Machine-learning estimates, not calculations

Formula	System	Theory	Result
bulk 2H-MoS2	O-on-S substitution paired with one Be atom in place of a host Mo atom at nearest-neighbour distance	ML-HSE06	binding energy (attraction positive) for Be_Mo(0) + O_S(0) → Be_Mo–O_S(0) 0.42 eV
zinc-blende ZnTe	P atom occupying a Te site paired with interstitial Co	ML-estimated HSE06	complex binding energy for total charge 0 0.63 eV